Estimates for ideal, clean interfaces

Formula	Theory	Remark	Work of separation W_sep [J/m2]
F-43m YNiSb(110) on F-43m CdTe(110)	ML-estimated r2SCAN+rVV10	-	1.6
Nb₂Se(100) on AlGaAs₂(112) [zincblende (110)]	ML-estimated r2SCAN+rVV10	this method failed a lab check: work of separation	1.1
TmIn₃(110) on MgMoN₂(0001)	ML-estimated r2SCAN+rVV10	this method failed a lab check: work of separation	1.9
Pb(111)/WO₃(010)	ML-estimated r2SCAN+rVV10	this method failed a lab check: a work of adhesion's change between two substrates	0.5
Ti(101̄0) on Bi₂MoO₆(120)	ML-estimated r2SCAN+rVV10	this method failed a lab check: work of separation	4.1
BaSe₃(100) on hexagonal CdSe(0001)A	ML-estimated r2SCAN+rVV10	-	0.8
CoO(100) on LiI(100)	ML-estimated r2SCAN+rVV10	-	0.4
Fm-3m Cu(100) on Fm-3m MnSe(100)	ML-estimated r2SCAN+rVV10	this method failed a lab check: work of separation	1.4
Pt₂Ge(101̄0) on WB(001)	ML-estimated r2SCAN+rVV10	-	3.5
cubic TaN(100) on Na₃OCl(100)	ML-estimated r2SCAN+rVV10	this method failed a lab check: work of separation	2.1
LaSe(100) on InGaAs₂(100) [zincblende (110)]	ML-estimated r2SCAN+rVV10	this method failed a lab check: work of separation	1.1
Sc₃InN(110) on InTe(100)	ML-estimated r2SCAN+rVV10	-	1.9
RuB₂(001) on CuAl₂(110)	ML-estimated r2SCAN+rVV10	-	3.8
PrCd(100) on MoGe₂(100)	ML-estimated r2SCAN+rVV10	-	3
Rh(001)/Pd₂Si(101̄1)	ML-estimated r2SCAN+rVV10	this method has passed no lab check, and failed one on pairs that react	3.8
Pm-3m LaMg(110) on Fm-3m SrSe(100)	ML-estimated r2SCAN+rVV10	this method failed a lab check: work of separation	0.6